| Compound | Space group | Case | Theory | Remark | Result |
|---|---|---|---|---|---|
| TaZn3 intermetallic | Pmmn, #59 | (201) slab | ML-r²SCAN | - | work function 4.42 eV |
| YTeO4(OH) homobilayer | - | - | ML-r2SCAN+rVV10 | this method failed a lab check | work of separation 0.440 J/m² |